Properties predicted by machine learning:

## CuIn$_{15}$O$_{24}$ in R$\bar{3}$, no. 148
ML-DFT-HSE06 results
optical permittivity ε$_{opt}$: 4.53

## Sn(100) deposited on ZrO$_2$($\bar{1}$11) (baddeleyite type)
ML-r2SCAN+rVV10 results
remark: this method failed a lab check
work of interfacial separation per unit area: 0.57 J/m2

## ZrAsSe in C2/m, no. 12, (100) surface plane
ML-RPBE results
ΔE_H (RPBE): 0.52 eV

## ruthenium ditelluride in Pnnm, no. 58, fluorine dopant on a tellurium site (F$_{Te}$)
ML-DD-RSH-CAM results
remark: further charges may be stable
ε(-/0) − E$_v$: 0.35 eV

## SrAl$_2$(PO$_4$)$_2$F$_2$ in P2$_1$2$_1$2$_1$, no. 19
ML-DFT-r2SCAN results
static dielectric constant ε$_0$: 7.9

## TiMnIn$_5$Au$_9$ in Pmmm, no. 47, (111) surface plane
ML-r2SCAN+rVV10 results
WF: 4.46 eV

## amorphous Zr$_{0.64}$Nb$_{0.19}$Hf$_{0.17}$O$_{2.095}$
ML-DFT-r2SCAN results
remark: a learned potential made the glass
total dielectric constant (electronic + ionic): 23.2

## MgIn$_2$SnAs$_4$ in I$\bar{4}$2m, no. 121, copper dopant on a tin site (Cu$_{Sn}$)
an ML model of the study of a defect (r2SCAN+rVV10, against HSE06's band edges) results
remark: further charges may be stable
defect formation energy E$_f$ (E$_F$ at midgap, most favorable chemical potentials): 2.23 eV

## V$_2$Ru$_2$Fe in R$\bar{3}$m, no. 166
ML-DFT-r2SCAN results
unscreened plasma frequency: 3.73 eV

## RbPrSe$_2$ in R$\bar{3}$m, no. 166
ML-DFT-r2SCAN results
bulk modulus B: 35.6 GPa

## Ba3Sc5Tl6Ga6Ag9 in I4mm, (103) surface
ML-DFT-r2SCAN results
WF: 3.47 eV

## amorphous AlHfSiO$_x$N$_y$ (Al:Hf:Si = 46:36:18, O:N = 68:32)
ML-DFT-r2SCAN results
remark: a learned potential made the glass
total dielectric constant (electronic + ionic): 13.0